F-43m CdSe(100) on F-43m AlSb(110) by ML-r²SCAN+rVV10 with HSE06 band edges → band offset VBM(CdSe) − VBM(AlSb) -0.99 eV
cubic La$_{2}$Rh$_{6}$Si in Fm-3m, (100) slab by ML-DFT-r2SCAN → WF 3.61 eV
triclinic ordered Ba$_{0.125}$Sr$_{0.875}$CrO$_{4}$ in P1 by ML-DFT-r2SCAN → m$_{e}$* 16.5 m₀
amorphous Gd$_{0.9}$Zr$_{0.1}$O$_{1.55}$ on GaN by ML-r²SCAN with hybrid band edges (remark: a learned potential made the glass; this method failed a lab check) → ΔE$_{c}$ (barrier for electrons) 1.41 eV
a-GeAsSeS (atomic ratio Ge:As:Se:S = 22:19:15:44) by ML-r²SCAN+rVV10 (remark: a learned potential made the glass) → density (d) 3.36 g/cc
monolayer MoTe2 on Sb(0001) by ML-r²SCAN+rVV10 → work of separation without relaxation 0.27 J/m2
SrCl$_{2}$ (111) (Fm-3m)/KMgF$_{3}$ (110) (Pm-3m) by ML-r²SCAN+rVV10 with HSE06 band edges → band offset VBM(SrCl$_{2}$) − VBM(KMgF$_{3}$) 2.65 eV
P6/mmm TaB2(0001) on F-43m AlP(110) by ML-r²SCAN+rVV10 (remark: this method failed a lab check) → work of separation 3.07 J/m2
Ru (10-10) (P6$_{3}$/mmc) on a Li$_{2}$Se (111) (Fm-3m) substrate by ML-r²SCAN+rVV10 (remark: this method failed a lab check) → work of separation 1.14 J/m2
(Gd,Ga)O$_{x}$-inserted amorphous SiO$_{2}$/HfO$_{2}$ (inserted cations: 75% Gd, 25% Ga) by ML-DFT-r2SCAN (remark: a learned potential made the glass; this method failed a lab check; the HfO2 is largely crystalline) → gate threshold voltage shift -0.345 V
amorphous Si8Sb16Se62Te14 by ML-r²SCAN+D3 (remark: a learned potential made the glass) → predicted band gap E$_{g}$ excluding band-tail states 1.28 eV
K3TbGe3O8(OH)2 in Pnma by ML-DFT-r2SCAN → static ε$_{r}$ 7.4
monoclinic FrYAs$_{2}$S$_{7}$ in C2 by ML-DFT-HSE06 → predicted E$_{g}$ 2.85 eV
orthorhombic NaTaWN$_{4}$ in C222$_{1}$ by ML-DFT-r2SCAN (remark: without LO-TO splitting) → top zone-centre optical mode 1056 cm^-1
tetragonal BaGe$_{2}$TeSe$_{4}$ in I4$_{1}$22, I-for-Se substitution (ISe) by ML-r²SCAN with HSE06 band edges (remark: further charges may be stable) → (0/-1) CTL above the VBM 1.36 eV
monoclinic WNi$_{4}$Au$_{3}$ in P2/c by ML-DFT-r2SCAN → bare plasma frequency ω$_{pl}$ 3.54 eV